Properties predicted by machine learning for possibly hypothetical materials:

crystal & symmetry & system & functional & result \\
\hline
InAuAl2 & Cmcm & (010) surface & ML-r2SCAN & work function φ 4.25 eV \\
body-centered cubic molybdenum & - & dilute solid solution of silver & ML-r2SCAN & solution energy referenced to the solute's elemental chemical potential 1.98 eV \\